| crystal | symmetry | case | theory | isotopically pure κ$_{ph}$ [W m-1 K-1] |
|---|---|---|---|---|
| Bi$_{7}$CuFe$_{8}$O$_{23}$ | Pnma, orthorhombic | at T = 300 K | ML-r2SCAN+U | 1.6 |